Estimated by a model fitted to DFT

interface between Nb(110) and Ta-ended Ta2N(0001) (ε-Fe2N type) by ML-r2SCAN+rVV10 (remark: this method has passed no lab check, and failed one on pairs that react) -> work of separation 5.5 J/m²
Co2Si(001) (Pnma)/Si(100) (Fd-3m) interface by ML-r2SCAN+rVV10 (remark: this method failed a lab check: work of separation) -> work of separation 4.2 J/m²
WB2(0001) (P6_3/mmc)/GaP(110) (F-43m) interface by ML-r2SCAN+rVV10 (remark: this method failed a lab check: work of separation) -> work of separation 3.4 J/m²
ZrN(100) (Fm-3m)/RhSi(100) (P2_13) interface by ML-r2SCAN+rVV10 -> work of separation 2.6 J/m²
NaAlF4(010) (Cmcm)/OsSb2(110) (Pnnm) interface by ML-r2SCAN+rVV10 -> work of separation 0.3 J/m²
ZnSiN2(010) (Pna2_1)/Cd2GeAs4(001) (Pnma) interface by ML-r2SCAN+rVV10 -> work of separation 0.9 J/m²
RuB2(110) (Pmmn)/GaGeTe(0001) (R-3m) interface by ML-r2SCAN+rVV10 (remark: this method failed a lab check: work of separation) -> work of separation 0.5 J/m²
Fm-3m Co2MnSi(110) on P4/mmm TiAl(110) by ML-r2SCAN+rVV10 -> work of separation 3.8 J/m²